Estimates for ideal, clean interfaces

crystal, method, remark, result
Ce(001) on top of MoO2(−101), ML-predicted r2SCAN+rVV10, "this method has passed no lab check, and failed one on pairs that react", work of interfacial separation per unit area 3.6 J/m^2
Immm RbO(011) on R-3m RbLuO2(10-14), ML-predicted r2SCAN+rVV10, -, interface separation energy 0.3 J/m^2
SiGe(110)/ZnO(11-20), ML-predicted r2SCAN+rVV10, -, interface separation energy 2 J/m^2
Ni3P(110)/Cu2HgSiTe4(001), ML-predicted r2SCAN+rVV10, this method failed a lab check: work of separation, interface separation energy 1.1 J/m^2
Pnma PtSi(011) on Pm-3m MgAg(100), ML-predicted r2SCAN+rVV10, -, interface separation energy 2.1 J/m^2
P63/mmc Ho(0001) on Fm-3m ZrN(100), ML-predicted r2SCAN+rVV10, -, interface separation energy 2.3 J/m^2
LaRu2(100)/Mo(111), ML-predicted r2SCAN+rVV10, -, interface separation energy 4.4 J/m^2
Imm2 Cu2GeTe3(010) on Fm-3m BaF2(111), ML-predicted r2SCAN+rVV10, this method failed a lab check: work of separation, interface separation energy 0.3 J/m^2
Ag(001) on V-ended V3Si(111) (A15 structure), ML-predicted r2SCAN+rVV10, "this method has passed no lab check, and failed one on pairs that react", work of interfacial separation per unit area 2.7 J/m^2
I4/mmm WSi2(110) on P63/mmc TaS2(0001), ML-predicted r2SCAN+rVV10, -, interface separation energy 1.4 J/m^2
TiH2(101)/IrSi(011), ML-predicted r2SCAN+rVV10, -, interface separation energy 2.3 J/m^2
Pd7Se2(001)/Bi2TeO6(010), ML-predicted r2SCAN+rVV10, this method failed a lab check: work of separation, interface separation energy 1.2 J/m^2
LuIr2(110)/MnIr(112), ML-predicted r2SCAN+rVV10, -, interface separation energy 5 J/m^2
AlAs(110)/KYS2(0001), ML-predicted r2SCAN+rVV10, -, interface separation energy 0.2 J/m^2
ThCl4(101)/AgInSe2(110), ML-predicted r2SCAN+rVV10, -, interface separation energy 0.3 J/m^2
ScS(100)/AlGaN2(010) [wurtzite (10-10)], ML-predicted r2SCAN+rVV10, this method failed a lab check: work of separation, interface separation energy 1.4 J/m^2
Bi4Se3(0001)/TbZn(111), ML-predicted r2SCAN+rVV10, -, interface separation energy 2.8 J/m^2
Ta(110)/InSb(111)B, ML-predicted r2SCAN+rVV10, this method failed a lab check: work of separation, interface separation energy 2.7 J/m^2
AgScO2(01-12)/MgTe2(100), ML-predicted r2SCAN+rVV10, -, interface separation energy 0.6 J/m^2
Fe(110)/YP(100), ML-predicted r2SCAN+rVV10, -, interface separation energy 2.4 J/m^2
TiSb2(112)/YbIn(111), ML-predicted r2SCAN+rVV10, -, interface separation energy 1.8 J/m^2
PtO2(110)/tetragonal PbTiO3(100), ML-predicted r2SCAN+rVV10, -, interface separation energy 1.8 J/m^2
LaTe(100)/Nb(110), ML-predicted r2SCAN+rVV10, -, interface separation energy 1.8 J/m^2
TaAs(101)/Cs2PtCl6(111), ML-predicted r2SCAN+rVV10, this method failed a lab check: work of separation, interface separation energy 0.4 J/m^2